Estimated by a model fitted to DFT

{"formula": "4H-SiC", "case": "Pt substituting for Si neighboring the C self-interstitial", "xc": "ML-DFT-HSE06", "binding energy E_b ((Pt_Si-C_i) (q = -1) from Pt_Si (q = -1) + C_i (q = 0), positive if bound) [eV]": 2.27}